{"formula": "tetragonal ZrMg₂O₄", "sg": "P4₁22", "xc": "ML-r2SCAN meta-GGA", "maximum g_33 over all directions [mV m/N]": 0}
{"formula": "orthorhombic CdAg₂GeS₄", "sg": "Pna2₁", "xc": "ML-r2SCAN meta-GGA", "maximum g_33 over all directions [mV m/N]": 103}
{"formula": "cubic Hg₃Se₂Br₂", "sg": "I2₁3", "xc": "ML-r2SCAN+rVV10 and r2SCAN", "maximum g_33 over all directions [mV m/N]": 92}
{"formula": "rhombohedral SnMn₂SrO₆", "sg": "R3", "xc": "ML-r2SCAN+U and HSE06", "maximum g_33 over all directions [mV m/N]": 42}
{"formula": "rhombohedral Sr₂BiSbO₆", "sg": "R3", "xc": "ML-r2SCAN meta-GGA", "maximum g_33 over all directions [mV m/N]": 82}
{"formula": "cubic In₃Na₄Si₃O₁₂Cl", "sg": "P4̄3n", "xc": "ML-r2SCAN meta-GGA", "maximum g_33 over all directions [mV m/N]": 117}
{"formula": "orthorhombic VNb₁₂O₂₀", "sg": "I222", "xc": "ML-r2SCAN+U and HSE06", "maximum g_33 over all directions [mV m/N]": 19}
{"formula": "monoclinic Nb₄NiMgO₁₂", "sg": "C2", "xc": "ML-r2SCAN+U and HSE06", "maximum g_33 over all directions [mV m/N]": 17}
{"formula": "orthorhombic Y₅Ge₆P₃Se₅S₄", "sg": "Pmm2", "xc": "ML-r2SCAN meta-GGA", "maximum g_33 over all directions [mV m/N]": 39}
{"formula": "monoclinic Y₁₃In₃O₂₄", "sg": "C2", "xc": "ML-r2SCAN meta-GGA", "maximum g_33 over all directions [mV m/N]": 10}
{"formula": "orthorhombic GaAgSeS", "sg": "Aem2", "xc": "ML-r2SCAN+rVV10 and r2SCAN", "maximum g_33 over all directions [mV m/N]": 70}
{"formula": "tetragonal Ag₂CdGe₄Se₁₃", "sg": "I4̄2m", "xc": "ML-r2SCAN+rVV10 and r2SCAN", "maximum g_33 over all directions [mV m/N]": 49}